Machine-learning estimates, not calculations

| formula | case | theory | binding energy of the 0 complex [eV] |
|---|---|---|---|
| wurtzite BeO | complex of scandium at a beryllium site and titanium at a beryllium site | ML-estimated HSE06 | 1.37 |